Neural-network predictions for possibly hypothetical materials (not calculations):

Co/c-BN (110) contact / ML-r²SCAN with HSE06 band edges (remark: this method failed a lab check) / n-type Schottky barrier height: 3.08 eV
HgZn7Se8 [No. 216] / ML-HSE06 with spin-orbit coupling where it matters, averaged at 300 K, over all directions / direction-averaged hole mass from HSE06: 0.68 m_0